crystal & theory & remark & result \\
\hline
Ba0.5Sr0.5HfO3/La0.5Bi0.5Lu0.5Y0.5O3 on SrTiO3(001) & an ML model of a dielectric-dependent hybrid with spin–orbit coupling & this method failed a lab check & conduction band discontinuity ΔE$_c$ (positive if higher in La$_{0.5}$Bi$_{0.5}$Lu$_{0.5}$Y$_{0.5}$O$_3$) -0.6 eV \\
β-(In$_x$Ga$_{1-x}$)$_2$O$_3$ (x = 0.25)/β-(Al$_x$Ga$_{1-x}$)$_2$O$_3$ (x = 0.375) grown on β-Al$_{0.25}$Ga$_{1.75}$O$_3$(010) & an ML model of a dielectric-dependent hybrid with spin–orbit coupling & this method failed a lab check & conduction band discontinuity ΔE$_c$ (positive if higher in β-Al$_{0.75}$Ga$_{1.25}$O$_3$) 1.3 eV \\
La$_{0.5}$Bi$_{0.5}$Al$_{0.25}$Sc$_{0.75}$O$_3$/PbTiO$_3$ grown on La$_{0.5}$Y$_{0.5}$ScO$_3$(001) & an ML model of a dielectric-dependent hybrid with spin–orbit coupling & this method failed a lab check & conduction band discontinuity ΔE$_c$ (positive if higher in PbTiO$_3$) -1.0 eV \\
NaSbO3/SrZrO3 on KTa0.75Nb0.25O3(001) & an ML model of a dielectric-dependent hybrid with spin–orbit coupling & this method failed a lab check & conduction band discontinuity ΔE$_c$ (positive if higher in SrZrO$_3$) 3.2 eV \\
Ca$_x$Pb$_{1-x}$SnO$_3$ (x = 0.5)/KTa$_x$Sb$_{1-x}$O$_3$ (x = 0.5) grown on KNbO$_3$(001) & an ML model of a dielectric-dependent hybrid with spin–orbit coupling & this method failed a lab check & conduction band discontinuity ΔE$_c$ (positive if higher in KTa$_{0.5}$Sb$_{0.5}$O$_3$) 0.5 eV \\
Sr$_{0.5}$Pb$_{0.5}$Zr$_{0.75}$Hf$_{0.25}$O$_3$/KTa$_x$Nb$_{1-x}$O$_3$ (x = 0.5) grown on LaScO$_3$(001) & an ML model of a dielectric-dependent hybrid with spin–orbit coupling & this method failed a lab check & conduction band discontinuity ΔE$_c$ (positive if higher in KTa$_{0.5}$Nb$_{0.5}$O$_3$) -1.8 eV \\
LaAlO$_3$/PbTi$_x$Ge$_{1-x}$O$_3$ (x = 0.75) grown on SrTiO$_3$(001) & an ML model of a dielectric-dependent hybrid with spin–orbit coupling & this method failed a lab check & conduction band discontinuity ΔE$_c$ (positive if higher in PbTi$_{0.75}$Ge$_{0.25}$O$_3$) -1.9 eV \\
KNbO$_3$/La$_x$Y$_{1-x}$AlO$_3$ (x = 0.5) grown on NaTaO$_3$(001) & an ML model of a dielectric-dependent hybrid with spin–orbit coupling & this method failed a lab check & conduction band discontinuity ΔE$_c$ (positive if higher in La$_{0.5}$Y$_{0.5}$AlO$_3$) 3.7 eV \\
NaSbO$_3$/KTa$_x$Nb$_{1-x}$O$_3$ (x = 0.25) grown on LaAl$_{0.5}$Ga$_{0.5}$O$_3$(001) & an ML model of a dielectric-dependent hybrid with spin–orbit coupling & this method failed a lab check & conduction band discontinuity ΔE$_c$ (positive if higher in KTa$_{0.25}$Nb$_{0.75}$O$_3$) 0.2 eV \\
PbZr$_x$Hf$_{1-x}$O$_3$ (x = 0.5)/Sr$_x$Pb$_{1-x}$TiO$_3$ (x = 0.5) grown on SrTiO$_3$(001) & an ML model of a dielectric-dependent hybrid with spin–orbit coupling & this method failed a lab check & conduction band discontinuity ΔE$_c$ (positive if higher in Sr$_{0.5}$Pb$_{0.5}$TiO$_3$) -0.4 eV \\
Sr$_x$Ca$_{1-x}$SnO$_3$ (x = 0.5)/SrZr$_x$Hf$_{1-x}$O$_3$ (x = 0.5) grown on Ca$_{0.5}$Pb$_{0.5}$HfO$_3$(001) & an ML model of a dielectric-dependent hybrid with spin–orbit coupling & this method failed a lab check & conduction band discontinuity ΔE$_c$ (positive if higher in SrZr$_{0.5}$Hf$_{0.5}$O$_3$) 1.8 eV \\
Ba$_x$Pb$_{1-x}$TiO$_3$ (x = 0.5)/KNbO$_3$ grown on SrHf$_{0.5}$Sn$_{0.5}$O$_3$(001) & an ML model of a dielectric-dependent hybrid with spin–orbit coupling & this method failed a lab check & conduction band discontinuity ΔE$_c$ (positive if higher in KNbO$_3$) -0.3 eV \\
β-Al$_{0.25}$In$_{0.25}$Ga$_{1.5}$O$_3$/β-Al$_{0.75}$In$_{0.5}$Ga$_{0.75}$O$_3$ grown on β-AlGaO$_3$($\bar{2}$01) & an ML model of a dielectric-dependent hybrid with spin–orbit coupling & this method failed a lab check & conduction band discontinuity ΔE$_c$ (positive if higher in β-Al$_{0.75}$In$_{0.5}$Ga$_{0.75}$O$_3$) 0.0 eV \\
SrZr$_x$Ti$_{1-x}$O$_3$ (x = 0.5)/SrZr$_x$Hf$_{1-x}$O$_3$ (x = 0.75) grown on KTaO$_3$(001) & an ML model of a dielectric-dependent hybrid with spin–orbit coupling & this method failed a lab check & conduction band discontinuity ΔE$_c$ (positive if higher in SrZr$_{0.75}$Hf$_{0.25}$O$_3$) 1.1 eV \\
KNbO$_3$/Ba$_x$Pb$_{1-x}$HfO$_3$ (x = 0.5) grown on La$_{0.5}$Y$_{0.5}$LuO$_3$(001) & an ML model of a dielectric-dependent hybrid with spin–orbit coupling & this method failed a lab check & conduction band discontinuity ΔE$_c$ (positive if higher in Ba$_{0.5}$Pb$_{0.5}$HfO$_3$) 1.8 eV \\
LaInO3/KTaO3 on LaSc0.5In0.5O3(001) & an ML model of a dielectric-dependent hybrid with spin–orbit coupling & this method failed a lab check & conduction band discontinuity ΔE$_c$ (positive if higher in KTaO$_3$) -1.4 eV \\